Predictions of a model fitted to DFT for materials that may not exist (not first-principles results).

Na3CoO3 in Pba2
functional: ML-r2SCAN
low-frequency dielectric constant: 7.9

Al3Si2As3 in Pmn21
functional: ML-r2SCAN
low-frequency dielectric constant: 11.0

C3H6N2O4 in P21/c
functional: ML-HSE06
low-frequency dielectric constant: 4.16

Ca3FeSi2O8 in Pmc21
functional: ML-r2SCAN+U and HSE06
low-frequency dielectric constant: 9.0

Tl2Ra(Cu2As2O7)2·2H2O in P-1
functional: ML-r2SCAN
low-frequency dielectric constant: 11.2

cesium lithium aluminum fluoride (Cs2LiAlF6) in R-3m
functional: ML-r2SCAN
low-frequency dielectric constant: 7.3

silver palladium fluoride (Ag3PdF6) in P21/c
functional: ML-r2SCAN and HSE06
low-frequency dielectric constant: 8.3

Pb4(GeO3)Cl6·H2O in P21/m
functional: ML-r2SCAN and r2SCAN+rVV10
low-frequency dielectric constant: 24.7